Rough figures, taken from calculations and perturbed at random.

Result for an interfacial B impurity occupying the Al, Ga or In site in the In0.5Al0.5As-on-In0.5Ga0.5As(001) heterostructure (1.44×10¹⁴ cm⁻²), approximate DFT-r2SCAN level, shift in band alignment of In0.5Al0.5As with respect to In0.5Ga0.5As: about -0.01 eV.
The entry for substitutional Bi on the As or P site at the In0.5Ga0.5As/InP(001) heterointerface (0.72×10¹⁴ cm⁻²) records the approximate DFT-r2SCAN shift in band alignment of In0.5Ga0.5As with respect to InP as 0.00 eV.
Using approximate DFT-r2SCAN, we find that the shift in band alignment of In0.25Ga0.75As with respect to GaAs for substitutional Fe on the Ga or In site at the In0.25Ga0.75As/GaAs(001) heterointerface (1.56×10¹⁴ cm⁻²) is about 0.0 eV.
Modelling C in place of Ge or Si at the interface of Si0.5Ge0.5 on Ge(001) (1.55×10¹⁴ per cm²) (remark: the alloy is an ordered stand-in) with approximate DFT-r2SCAN, one finds that the change in ΔEv and ΔEc (Si0.5Ge0.5 − Ge) is 0.01 eV.
Checked the approximate DFT-r2SCAN shift in band alignment of Al0.5Ga0.5As with respect to GaAs for substitutional B on the Al or Ga site at the Al0.5Ga0.5As/GaAs(001) heterointerface (1.56×10¹⁴ cm⁻²) and got 0.02 eV.
For Sb in place of As or P at the interface of In0.5Al0.5As on InP(001) (1.43×10¹⁴ per cm²), we find the approximate DFT-HSE06 shift in band alignment of In0.5Al0.5As with respect to InP to be -0.04 eV.
Checked the approximate DFT-r2SCAN change in ΔEv and ΔEc (Si0.5Ge0.5 − Ge) for Pb substituting for Ge or Si at the interface between Si0.5Ge0.5 and the Ge(001) substrate (1.55×10¹⁴ cm⁻²) (remark: the alloy is an ordered stand-in) and got 0.00 eV.
If you need the shift in band alignment of Al0.25Ga0.75As with respect to GaAs for substitutional Sc on the Al or Ga site at the Al0.25Ga0.75As/GaAs(001) heterointerface (1.56×10¹⁴ cm⁻²), approximate DFT-HSE06 gives 0.03 eV.
According to approximate DFT-r2SCAN, the shift in band alignment of In0.5Al0.5As with respect to In0.5Ga0.5As for P in place of As at the interface of In0.5Al0.5As on In0.5Ga0.5As(001) (0.72×10¹⁴ per cm²) equals about 0.01 eV.
With the approximate DFT-HSE06 functional, the change in ΔEv and ΔEc (Si0.5Ge0.5 − Ge) for Sn in place of Ge or Si at the interface of Si0.5Ge0.5 on Ge(001) (1.55×10¹⁴ per cm²) (remark: the alloy is an ordered stand-in) works out to about -0.01 eV.
